Machine-learning estimates, not calculations

Calculations on Mg on Mo's site next to Nb on Mo's site in 2H-MoS2 in P63/mmc with surrogate HSE yield a binding energy (positive if they attract) (Mg_Mo(0) + Nb_Mo(-1) + h⁺ → Mg_Mo–Nb_Mo(0)) of 0.33 eV.
Calculations on interstitial Ge (Ge_i) diffusion in zircon-type ZrSiO4 (charge state -2) with surrogate HSE yield a migration barrier of 0.71 eV.
With estimated r²SCAN, we obtain for Pt migration by the interstitial mechanism in Si in Fd-3m (diamond-cubic, charge +1) a migration barrier of 0.37 eV.
With estimated HSE, we obtain for a P dopant on an O site paired with a Sn dopant on a Ge site in tetragonal germania a binding energy (positive if they attract) (Fermi level at the valence band's top) of 0.41 eV.
With ML-estimated HSE, we obtain for a P dopant on a B site paired with a Ti dopant on a B site in hexagonal boron nitride a binding energy (positive if they attract) (P_B(0) + Ti_B(-1) → P_B–Ti_B(-1)) of 1.3 eV.
Calculations on interstitial Sb (Sb_i) diffusion in wurtzite beryllium oxide (charge state +5) with surrogate HSE yield a migration barrier of 4.19 eV.
Calculations on S on N's site next to interstitial Cr in beta-Si3N4 in P63/m with ML-HSE yield a binding energy (positive if they attract) (S_N(0) + Cr_i(0) → S_N–Cr_i(0)) of 1.5 eV.
With surrogate HSE, we obtain for I on O's site next to Ta on Hf's site in monoclinic HfO2 in P21/c a binding energy (positive if they attract) (I_O(+1) + Ta_Hf(+1) → I_O–Ta_Hf(+2)) of -0.03 eV.